Machine-learning estimates for real and hypothetical materials (not simulated directly).

Q: What does ML-r²SCAN give for Y12Si2Ni2TeSe4O6 (space group P3m1)?
A: The Drude plasma frequency is 1.61 eV.